Machine-learning estimates, not calculations

A nearest-neighbor pair of substitutional arsenic on the silicon sublattice and substitutional arsenic on the carbon sublattice in 4H-SiC (P63mc) was studied in ML-HSE06, where its binding energy, neutral complex from neutral partners equals 0.47 eV. An extra Na atom between lattice sites adjacent to substitutional Hf on the Be site in wurtzite BeO (P63mc) was studied in surrogate HSE06, where its binding energy at E_F = mid-gap equals -1.32 eV. A nearest-neighbor pair of a Li atom at an interstitial site and Te at a Ge site in germanium was studied in surrogate HSE06, where its binding energy of the neutral pair equals 0.06 eV. The Sn_Si-O_i pair in hafnon, HfSiO4 was studied in estimated HSE06, where its equilibrium binding energy at mid-gap equals 0.55 eV.